Estimated by a model fitted to DFT

crystal  symmetry  system  functional  remark  result
α-aluminium oxide  R-3c, no. 167  La-Re pair (La<sub>Al</sub>–Re<sub>Al</sub>)  ML-HSE06  -  E<sub>bind</sub> ((La<sub>Al</sub>-Re<sub>Al</sub>)<sup>+1</sup> from La<sub>Al</sub><sup>0</sup> + Re<sub>Al</sub><sup>+1</sup>, positive means attraction) 0.3 eV
monoclinic hafnium dioxide  -  Co-F pair (Co<sub>i</sub>–F<sub>i</sub>)  surrogate HSE06  shallow levels aren't counted  acceptor ionization energy (−1/0) 4.32 eV
gallium(III) arsenide  -  C-Si pair (C<sub>Ga</sub>–Si<sub>Ga</sub>)  ML-estimated HSE06  -  E<sub>bind</sub> (Fermi level at the conduction band minimum, positive means attraction) 0.48 eV
h-boron nitride  -  Ti-vacancy pair (Ti<sub>B</sub>–V<sub>N</sub>)  ML-HSE06  shallow levels aren't counted  (+1/+2) defect level above the top of the valence band 0.76 eV
4H-silicon carbide  P6<sub>3</sub>mc, no. 186  vacancy-assisted diffusion of substitutional Ni on Si sites, doubly positive  ML-r2SCAN  -  migration barrier 5.26 eV
rutile GeO2  P42/mnm  W on Ge's site next to Y on Ge's site  surrogate HSE06  -  E<sub>bind</sub> ((W<sub>Ge</sub>-Y<sub>Ge</sub>)<sup>+1</sup> from W<sub>Ge</sub><sup>+2</sup> + Y<sub>Ge</sub><sup>-1</sup>, positive means attraction) 1.15 eV
rock-salt tantalum monocarbide  Fm-3m, no. 225  interstitial F (F<sub>i</sub>) diffusion  ML-r2SCAN  -  migration barrier 1.15 eV
CuAu-I ordered In<sub>0.5</sub>Ga<sub>0.5</sub>As  -  Sc-vacancy pair (Sc<sub>Ga</sub>–V<sub>In</sub>), ordered alloy phase  surrogate HSE06  shallow levels aren't counted  acceptor ionization energy (−1/0) 0.14 eV
ordered ferroelectric Hf<sub>0.5</sub>Zr<sub>0.5</sub>O<sub>2</sub>  Pc, no. 7  interstitial Ta (Ta<sub>i</sub>) diffusion, net charge +5  ML-predicted HSE06  -  migration barrier 2.41 eV
ZnS  F-43m  As migration by the vacancy mechanism, zinc-blende, on S's site, paired with a vacancy of S, charge -1  surrogate HSE06  -  migration barrier 2.69 eV
tetragonal zirconium oxide  P4<sub>2</sub>/nmc, no. 137  interstitial Al (Al<sub>i</sub>) diffusion, triply positive  estimated r2SCAN  -  migration barrier 2.06 eV
tungstenite (tungsten disulphide)  P6<sub>3</sub>/mmc, no. 194  O-Si pair (O<sub>S</sub>–Si<sub>W</sub>)  ML-estimated HSE06  shallow levels aren't counted  (−2/−1) defect level above the top of the valence band 0.73 eV
Sc2O3  Ia-3  W migration by the interstitial mechanism, bixbyite, charge +6  estimated r2SCAN  -  migration barrier 2.4 eV
alpha-quartz silicon dioxide  -  Ga-Se pair (Ga<sub>Si</sub>–Se<sub>O</sub>)  ML-estimated HSE06  -  E<sub>bind</sub> ((Ga<sub>Si</sub>-Se<sub>O</sub>)<sup>-1</sup> from Ga<sub>Si</sub><sup>-1</sup> + Se<sub>O</sub><sup>0</sup>, positive means attraction) 0.52 eV
aluminum nitride  -  Si-Ni pair (Si<sub>Al</sub>–Ni<sub>i</sub>)  ML-predicted HSE06  shallow levels aren't counted  (+2/+3) defect level above the top of the valence band 0.44 eV
wurtzite ZnO  P63mc  Ga on Zn's site next to Nb on Zn's site  ML-predicted HSE06  -  E<sub>bind</sub> ((Ga<sub>Zn</sub>-Nb<sub>Zn</sub>)<sup>+3</sup> from Ga<sub>Zn</sub><sup>+1</sup> + Nb<sub>Zn</sub><sup>+2</sup>, positive means attraction) -0.86 eV
monoclinic gallia  -  As-Ca pair (As<sub>Ga</sub>–Ca<sub>Ga</sub>)  ML-predicted HSE06  -  E<sub>bind</sub> ((As<sub>Ga</sub>-Ca<sub>Ga</sub>)<sup>-1</sup> from As<sub>Ga</sub><sup>0</sup> + Ca<sub>Ga</sub><sup>-1</sup>, positive means attraction) 0.2 eV
cubic indium sesquioxide  -  Al-Ca pair (Al<sub>In</sub>–Ca<sub>In</sub>)  ML-predicted HSE06  -  E<sub>bind</sub> ((Al<sub>In</sub>-Ca<sub>In</sub>)<sup>-1</sup> from Al<sub>In</sub><sup>0</sup> + Ca<sub>In</sub><sup>-1</sup>, positive means attraction) 0.06 eV
molybdenite (molybdenum(IV) sulfide)  P6<sub>3</sub>/mmc, no. 194  Ta-N pair (Ta<sub>Mo</sub>–N<sub>i</sub>)  ML-predicted HSE06  shallow levels aren't counted  acceptor ionization energy (−1/0) 1.15 eV
gallium(III) nitride  -  F-Sn pair (F<sub>N</sub>–Sn<sub>Ga</sub>)  ML-HSE06  shallow levels aren't counted  (+1/+3) defect level above the top of the valence band 1.44 eV
magnesia  -  Sc-Zn pair (Sc<sub>Mg</sub>–Zn<sub>Mg</sub>)  surrogate HSE06  -  E<sub>bind</sub> (neutral pair from neutral constituents, positive means attraction) 0.47 eV
zinc-blende Si<sub>0.5</sub>Ge<sub>0.5</sub>  -  Re-Sn pair (Re<sub>Ge</sub>–Sn<sub>Ge</sub>), ordered alloy phase  ML-HSE06  -  E<sub>bind</sub> (neutral pair from neutral constituents, positive means attraction) 0.08 eV
beta-silicon nitride  P6<sub>3</sub>/m, no. 176  B-K pair (B<sub>Si</sub>–K<sub>i</sub>)  ML-predicted HSE06  shallow levels aren't counted  (0/+1) defect level above the top of the valence band 0.4 eV
cubic diamond (carbon)  -  As-F pair (As<sub>C</sub>–F<sub>C</sub>)  ML-predicted HSE06  shallow levels aren't counted  (+1/+2) defect level above the top of the valence band 0.69 eV